Surrogate-model predictions

ZrN(100)/Rb2O(111) interface | ML-estimated r²SCAN+rVV10 (remark: this method failed a lab check: work of separation) | work of separation 0.37 J m-2
MoP(10-11)/Ti(10-10) interface | ML-estimated r²SCAN+rVV10 | work of separation 4.73 J m-2
Li(110)/SnSb2Te4(0001) interface | ML-estimated r²SCAN+rVV10 (remark: this method failed a lab check: work of separation) | work of separation 1.71 J m-2
Ba(110) coating on MgF2(101) (rutile structure) | ML-estimated r²SCAN+rVV10 (remark: this method failed a lab check: a work of adhesion's change between two substrates) | work of separation 0.56 J m-2
P63/mmc Ti2AlN(0001) on Pm-3n W(110) | ML-estimated r²SCAN+rVV10 | work of separation 5.31 J m-2
InBi(001)/SiO2(001) [P4_12_12] interface | ML-estimated r²SCAN+rVV10 (remark: this method failed a lab check: work of separation) | work of separation 0.86 J m-2
BaGeO3(001)/PdS2(001) interface | ML-estimated r²SCAN+rVV10 | work of separation 0.39 J m-2
MnGa(001)/IrGe4(10-11) interface | ML-estimated r²SCAN+rVV10 | work of separation 2.91 J m-2
HfB2(10-11)/CdZnTe2(112) [zincblende (110)] interface | ML-estimated r²SCAN+rVV10 (remark: this method failed a lab check: work of separation) | work of separation 1.33 J m-2
hexagonal Co(10-11)/TaSi2(10-10) interface | ML-estimated r²SCAN+rVV10 | work of separation 4.14 J m-2
AuZn(110)/Nb3Sn(110) interface | ML-estimated r²SCAN+rVV10 | work of separation 3.9 J m-2
ScPt3(100)/Cu3NbSe4(100) interface | ML-estimated r²SCAN+rVV10 (remark: this method failed a lab check: work of separation) | work of separation 1.66 J m-2
P4/nmm HfSiS(001) on P41212 SiO2(001) | ML-estimated r²SCAN+rVV10 (remark: this method failed a lab check: work of separation) | work of separation 1.51 J m-2
Ca3BiN(100)/MgWO4(010) interface | ML-estimated r²SCAN+rVV10 | work of separation 1.27 J m-2
V3Ge(100)/Ni(111) interface | ML-estimated r²SCAN+rVV10 | work of separation 4.39 J m-2
Ni2B(110)/NbPd3(112) interface | ML-estimated r²SCAN+rVV10 | work of separation 4.02 J m-2
NiAl(110) on BN(0001) (layered boron nitride structure) | ML-estimated r²SCAN+rVV10 (remark: this method failed its lab check) | work of separation 0.32 J m-2
Fd-3m LaPt2(100) on I4/mmm Sr2TiO4(001) | ML-estimated r²SCAN+rVV10 (remark: this method failed a lab check: work of separation) | work of separation 1.33 J m-2
cubic TaN(100)/Pr2O2Te(101) interface | ML-estimated r²SCAN+rVV10 (remark: this method failed a lab check: work of separation) | work of separation 1.02 J m-2
SrMg(110)/cubic CdS(110) interface | ML-estimated r²SCAN+rVV10 (remark: this method failed a lab check: work of separation) | work of separation 1.68 J m-2
PaAs(100)/Co2FeAl(110) interface | ML-estimated r²SCAN+rVV10 | work of separation 3.27 J m-2
Nb3Te4(10-10)/GeS(100) interface | ML-estimated r²SCAN+rVV10 (remark: this method failed a lab check: work of separation) | work of separation 0.77 J m-2
ZrSiS(001)/YIr2(100) interface | ML-estimated r²SCAN+rVV10 | work of separation 1.88 J m-2
Hf3Ge2(111)/hexagonal GaN(10-10) interface | ML-estimated r²SCAN+rVV10 (remark: this method failed a lab check: work of separation) | work of separation 3.02 J m-2
Au(111)/LaOF(100) interface | ML-estimated r²SCAN+rVV10 (remark: this method failed a lab check: work of separation) | work of separation 0.72 J m-2
Xe(111)/SiGe(110) interface | ML-estimated r²SCAN+rVV10 | work of separation 0.16 J m-2
ScF3(110)/SrCN2(01-12) interface | ML-estimated r²SCAN+rVV10 | work of separation 1.27 J m-2
MnPd(001)/CrB(111) interface | ML-estimated r²SCAN+rVV10 | work of separation 3.95 J m-2
Co2Si(100)/V3Sn(100) interface | ML-estimated r²SCAN+rVV10 | work of separation 5.41 J m-2
Nb3Pt(111)/MnPd(110) interface | ML-estimated r²SCAN+rVV10 | work of separation 3.59 J m-2
P-62m NaO(0001) on P21/m V2O5(001) | ML-estimated r²SCAN+rVV10 | work of separation 1 J m-2
P41212 Ti5Si4(001) on Pm-3m MgPd(100) | ML-estimated r²SCAN+rVV10 | work of separation 3.76 J m-2